Machine-learning estimates for real and hypothetical materials (not simulated directly).

formula & symmetry & system & theory & remark & result \\
\hline
film of Pb (111) on brookite-type TiO2 (110) & - & - & ML-r2SCAN+rVV10 with HSE06 band edges & - & electron barrier 0.43 eV \\
hexagonal PtSn (10-10)/tetragonal Sr4P2O (001) interface, fit 4 & - & - & ML-r2SCAN+rVV10 with HSE06 band edges & this method failed a lab check & electron barrier 0.71 eV \\
TiGa2SiO7 & I-4, no. 82 & - & ML-r2SCAN & - & mean linear thermal expansion at 300 K 2.9 ppm/K \\
VMoRh3 (10-1) & C2/c, no. 15 & - & ML-RPBE & - & adsorption energy of CO by RPBE -1.75 eV \\
a-In0.9W0.07Ga0.03O1.61 & - & - & ML-r2SCAN & a learned potential made the glass & static dielectric constant 17.1 \\
Ba2AlGaPd2 & Cmmm, no. 65 & - & ML-r2SCAN+rVV10 & - & energy of formation -0.62 eV/atom \\
AgAlCr4S8 & F-43m, no. 216 & at 300 K & ML-r2SCAN & - & isotopically pure lattice thermal conductivity 8.7 W/(m K) \\
BaCaTe2 & P63/mmc, no. 194 & - & ML-r2SCAN+rVV10 & - & hole mass 0.60 m_e \\
β-Al0.75Ga1.25O3/β-Al1.5Ga0.5O3 heterojunction on a (001) β-AlIn0.25Ga0.75O3 substrate & - & - & an ML model of a dielectric-dependent hybrid + spin-orbit coupling & this method failed a lab check & electron barrier from the first layer into the second 0.65 eV \\
Ba3Sm2O11 & P321 & - & ML-HSE06, on the structure from r2SCAN & - & electronic permittivity in HSE06 3.25 \\
NaTl2AsCl6 & Pbcn, no. 60 & - & ML-r2SCAN+rVV10 & - & energy of formation -1.26 eV/atom \\
Sc3Cu4Au & R-3m, no. 166 & - & ML-r2SCAN & - & energy of formation -0.32 eV/atom \\
HTaO3 & P4mm & - & ML-r2SCAN & - & estimated band gap 2.80 eV \\
LaOI & P4/nmm, no. 129 & - & ML-r2SCAN+rVV10 & - & energy of formation -3.12 eV/atom \\
Tl3Bi2AsTe6 & C2/m, no. 12 & - & ML-HSE06 & - & estimated band gap 0.55 eV \\
monolayer GaSe on TiC(100) & - & - & ML-r2SCAN+rVV10 & - & unrelaxed work of separation 0.40 J/m² \\
MgSc6In13Pd2 & Immm, no. 71 & - & ML-r2SCAN & - & energy of formation -0.47 eV/atom \\
a-Lu0.59Hf0.41O1.71 & - & - & ML-r2SCAN & a learned potential made the glass & static dielectric constant 16.7 \\
orthorhombic antiperovskite Sr3SiO (100)/palmierite-type Sr3V2O8 (01-12) interface, fit 2 & - & - & ML-r2SCAN+rVV10 with HSE06 band edges & - & valence offset (film less substrate) 4.93 eV \\
amorphous germanium titanium aluminum oxynitride (Ti/(Ge+Ti+Al) = 0.07, Al/(Ge+Ti+Al) = 0.05, N/(N+O) = 0.12) & - & - & ML-r2SCAN & a learned potential made the glass & formation energy -2.01 eV/atom \\
Ge2PbS4 & P21/c & - & ML-r2SCAN+rVV10 & - & hole mass 1.32 m_e \\
film of Sb (0001) on corundum-type Al2O3 (01−12) & - & - & ML-r2SCAN+rVV10 with HSE06 band edges & - & electron barrier 4.69 eV \\
Cu3CaMnAsO6 & C2, no. 5 & - & ML-r2SCAN+U & - & energy of formation -1.52 eV/atom \\
bcc Na (100) on a cubic SrPd2 (100) substrate & - & - & ML-r2SCAN+rVV10 & this method failed a lab check & work of separation 1.25 J/m² \\